# Predictions of a model fitted to DFT for possibly hypothetical materials

[ML-r2SCANh] Rb₃RuO₅ [#152] (remark: without LO-TO splitting): highest optical phonon frequency at Γ = 848 cm-1
[ML-r2SCAN+rVV10] SiAs4S8 [I-4] (remark: without LO-TO splitting): highest optical phonon frequency at Γ = 526 cm-1
[ML-r²SCAN] AuPtSbO₆ [#163] (remark: without LO-TO splitting): highest optical phonon frequency at Γ = 639 cm-1
[ML-r²SCAN] TeAu3O6 [C2/m] (remark: without LO-TO splitting): highest optical phonon frequency at Γ = 681 cm-1